Machine-learning estimates, not calculations

Formula & Functional & Remark & Work of separation [J/m²] \\
\hline
P6_3/mcm Sc5Ge3(10-10)/Fm-3m RaF2(111) interface & ML-predicted r²SCAN+rVV10 & this method failed a lab check: work of separation & 1.3 \\
P4/nmm SrHBr(001)/P4/nmm AgLaOS(001) interface & ML-predicted r²SCAN+rVV10 & - & 0.5 \\
P6_3/mmc Ti2AlC(0001)/Pca2_1 HfO2(100) interface & ML-predicted r²SCAN+rVV10 & this method failed a lab check: work of separation & 2.8 \\
Fddd Sc2S3(001)/F-43m ZnTe(110) interface & ML-predicted r²SCAN+rVV10 & - & 0.3 \\
Pm-3m NbO(100)/I4/m CsAgO(110) interface & ML-predicted r²SCAN+rVV10 & this method failed a lab check: work of separation & 2.4 \\
P4_2/mnm GeO2(100)/I-42d CdSnAs2(110) interface & ML-predicted r²SCAN+rVV10 & - & 0.7 \\
Fd-3m NdPt2(111) on P4/mmm TiAl(001) & ML-predicted r²SCAN+rVV10 & - & 3.9 \\
P6/mmm VB2(10-12) on Fdd2 Ba3P4(110) & ML-predicted r²SCAN+rVV10 & this method failed a lab check: work of separation & 2.2 \\
Ni(111) on B-ended VB2(0001) (aluminium diboride structure) & ML-predicted r²SCAN+rVV10 & this method has passed no lab check, and failed one on pairs that react & 4.9 \\
P4/mmm PdHg(110)/P6/mmm MgB2(10-10) interface & ML-predicted r²SCAN+rVV10 & - & 2.3 \\
I4/mcm Hf2Si(101)/P4/nmm LaCuOSe(101) interface & ML-predicted r²SCAN+rVV10 & this method failed a lab check: work of separation & 2.1 \\
Cmcm ScSi(010) on Fm-3m NdS(100) & ML-predicted r²SCAN+rVV10 & - & 1.2 \\
Pm-3n Mo3Ga(110)/I4_1/a SrZnF4(112) interface & ML-predicted r²SCAN+rVV10 & this method failed a lab check: work of separation & 1.6 \\
Pm-3m ZrRu(110)/F-43m CdS(110) interface & ML-predicted r²SCAN+rVV10 & this method failed a lab check: work of separation & 2.3 \\
Fm-3m Pt(100)/P-3m1 Pr2O2S(0001) interface & ML-predicted r²SCAN+rVV10 & this method failed a lab check: work of separation & 1.6 \\
F-43m ZnS(110)/Fm-3m RbBr(100) interface & ML-predicted r²SCAN+rVV10 & - & 0.3 \\